Estimates for ideal, clean interfaces

Formula & Theory & Remark & Result \\
\hline
Ru (10-10) on ZrSi$_{2}$ (021) & estimated r²SCAN+rVV10 & - & interface separation energy 4.7 J/m2 \\
P4/mmm MnPt(110) on P63/mmc Co(10-10) & estimated r²SCAN+rVV10 & - & interface separation energy 4 J/m2 \\
PtCoO$_{2}$ (0001) on SiO$_{2}$ (001) [P4$_{1}$2$_{1}$2] & estimated r²SCAN+rVV10 & this method failed a lab check: work of separation & interface separation energy 2.9 J/m2 \\
Ba (110) on top of RuO$_{2}$ (100) (rutile structure) & estimated r²SCAN+rVV10 & this method has passed no lab check, and failed one on pairs that react & work of interfacial separation per unit area 3.3 J/m2 \\
ScB$_{12}$ (110) on ZnP$_{2}$ (001) & estimated r²SCAN+rVV10 & this method failed a lab check: work of separation & interface separation energy 1.9 J/m2 \\
Sb (0001) on RuB$_{2}$ (001) & estimated r²SCAN+rVV10 & - & interface separation energy 1.9 J/m2 \\
Cu$_{3}$Al (001) on V (110) & estimated r²SCAN+rVV10 & - & interface separation energy 3.9 J/m2 \\
LaPb$_{3}$ (111) on YSF (0001) & estimated r²SCAN+rVV10 & this method failed a lab check: work of separation & interface separation energy 0.6 J/m2 \\
SnS (100) on ZnSe (110) & estimated r²SCAN+rVV10 & - & interface separation energy 0.3 J/m2 \\
Tl (0001) on Pd$_{3}$S (001) & estimated r²SCAN+rVV10 & - & interface separation energy 2.1 J/m2 \\
Ru (0001) on top of LaInO$_{3}$ (010) (orthorhombic perovskite structure) & estimated r²SCAN+rVV10 & this method failed a lab check: a work of adhesion's change between two substrates & work of interfacial separation per unit area 2.3 J/m2 \\
W$_{5}$Si$_{3}$ (100) on V$_{3}$Sb (100) & estimated r²SCAN+rVV10 & - & interface separation energy 3.7 J/m2 \\
ThRh$_{3}$ (111) on InGaO$_{3}$ (0001) & estimated r²SCAN+rVV10 & this method failed a lab check: work of separation & interface separation energy 2.5 J/m2 \\
TaP (103) on Sr$_{3}$BiN (110) & estimated r²SCAN+rVV10 & this method failed a lab check: work of separation & interface separation energy 1.2 J/m2 \\
δ-NbN (100) on PtO$_{2}$ (100) & estimated r²SCAN+rVV10 & this method failed a lab check: work of separation & interface separation energy 4 J/m2 \\
CuGaSe$_{2}$ (110) on Sr$_{2}$B$_{2}$O$_{5}$ (100) & estimated r²SCAN+rVV10 & - & interface separation energy 0.6 J/m2 \\
Nb (110) on YTaO$_{4}$ (001) & estimated r²SCAN+rVV10 & this method failed a lab check: work of separation & interface separation energy 2 J/m2 \\
R32 Ni3Se2(10-11) on F-43m AlSb(110) & estimated r²SCAN+rVV10 & this method failed a lab check: work of separation & interface separation energy 0.9 J/m2 \\
TiAl$_{3}$ (001) on YGe$_{3}$ (021) & estimated r²SCAN+rVV10 & - & interface separation energy 2.7 J/m2 \\
fcc Co (110) on trigonal SiO$_{2}$ (10-10) & estimated r²SCAN+rVV10 & this method failed a lab check: work of separation & interface separation energy 2.4 J/m2 \\
ZrSi (010) on TiAl$_{3}$ (112) & estimated r²SCAN+rVV10 & - & interface separation energy 3.2 J/m2 \\
CaCl$_{2}$ (100) on Cu$_{2}$CdSiSe$_{4}$ (010) & estimated r²SCAN+rVV10 & - & interface separation energy 0.3 J/m2 \\
Bi$_{2}$Sn$_{2}$O$_{7}$ (110) on Sr$_{2}$GeSe$_{4}$ (010) & estimated r²SCAN+rVV10 & - & interface separation energy 0.9 J/m2 \\
Au (111) on top of Al-terminated LiAlO$_{2}$ (101) (γ-LiAlO2 structure) & estimated r²SCAN+rVV10 & this method failed a lab check: a work of adhesion's change between two substrates & work of interfacial separation per unit area 0.8 J/m2 \\